Machine-learning estimates, not calculations

WB₂ (0001) covered by Sb (0001) was studied in estimated r²SCAN+rVV10, where its interface separation energy equals 2.29 J/m^2.
Within estimated r²SCAN+rVV10, BaMg₂As₂ (0001) covered by Nb₃B₄ (001) (remark: this method failed a lab check: work of separation) is found to have an interface separation energy of 1.94 J/m^2.
Ir(111) on NiSi(011) (MnP structure) was studied in estimated r²SCAN+rVV10 (remark: this method has passed no lab check, and failed one on pairs that react), where its work of interfacial separation per unit area equals 4.19 J/m^2.
Within estimated r²SCAN+rVV10, ZnSe (110) covered by ZrOS (110) is found to have an interface separation energy of 1.09 J/m^2.